Properties predicted by machine learning for known or invented materials (not calculations).

Within ML-r²SCAN+rVV10 shifted to the HSE06 gap, C17H16O2 (P2_1) is found to have a Δn (long-wavelength limit) of 0.220. Within ML-r²SCAN+U shifted to the HSE06 gap, FrSbMo2O8 (P-3m1) is found to have a Δn (long-wavelength limit) of 0.0243. Si2GeC4 (Cmc2_1) was studied in ML-r²SCAN shifted to the HSE06 gap, where its Δn (long-wavelength limit) equals 0.212. CaGe6N8 (Imm2) was studied in ML-r²SCAN shifted to the HSE06 gap, where its Δn (long-wavelength limit) equals 0.046. Within ML-r²SCAN+rVV10 shifted to the HSE06 gap, C30H18N6 (P-1) is found to have a Δn (long-wavelength limit) of 0.79. RbTlMn3Te4 (Pbam) was studied in ML-r²SCAN+rVV10 shifted to the HSE06 gap, where its Δn (long-wavelength limit) equals 0.082. Within ML-r²SCAN+U shifted to the HSE06 gap, Np2CoCaCl6 (P-1) is found to have a Δn (long-wavelength limit) of 0.238. RbNa2Cu3P2 (R-3m) was studied in ML-r²SCAN shifted to the HSE06 gap, where its Δn (long-wavelength limit) equals 0.48.